Estimates for ideal, clean interfaces

Formula  Functional  Work of separation (WoS) [J m-2]
Cu (110) [Fm3̄m] on top of TiSi₂ (010) [Cmcm]  estimated r2SCAN+rVV10  3.7
Pt₃Te₄ (0001) [R3̄m] on top of Nb₃Si₂ (110) [P4/mbm]  estimated r2SCAN+rVV10  1.9